Q: What does ML-hybrid DFT (HSE06) give for As2CoO5 (space group C2/c)?
A: The estimated smallest direct gap is 4.07 eV.

Task: estimate the ML-hybrid DFT (HSE06) result for CsCoBiF6 (space group Imma).
Answer: estimated smallest direct gap 4.33 eV

Task: estimate the ML-r²SCAN+rVV10 result for ordered CaTe0.75Se0.25 (space group P2/c).
Answer: estimated smallest direct gap 2.13 eV

Task: estimate the ML-hybrid DFT (HSE06) result for UBi2O7 (space group Cmcm).
Answer: estimated smallest direct gap 0.83 eV

Task: estimate the ML-DFT (r2SCAN) result for Na2(H6TeO6)(SeO4) (space group C2/c).
Answer: estimated smallest direct gap 4.19 eV

Q: What does ML-r²SCAN+rVV10 give for ScTlSbP2Se8 (space group P-1)?
A: The estimated smallest direct gap is 1.58 eV.

Q: What does ML-DFT (r2SCAN) give for the lanthanum gallium bismuth oxide La2GaBiO6 (space group C2/m)?
A: The estimated smallest direct gap is 3.29 eV.

Task: estimate the ML-hybrid DFT (HSE06) result for the strontium bismuth sulfide Sr4Bi2S (space group Cmce).
Answer: estimated smallest direct gap 1.06 eV